Surrogate-model predictions

Q: What does ML-predicted HSE06 give for a complex of indium replacing a carbon atom and a phosphorus atom occupying a silicon site in 4H-SiC (remark: shallow levels aren't counted)?
A: The +2/+1 charge-state transition energy above the VBM is 0.42 eV.

Task: estimate the ML-HSE06 result for the nearest-neighbour configuration of one C atom in an interstitial position and an interstitial Fe atom in polar orthorhombic HfO2 in Pca21 (remark: shallow levels aren't counted).
Answer: position of the -2/-4 level above the VBM 5.63 eV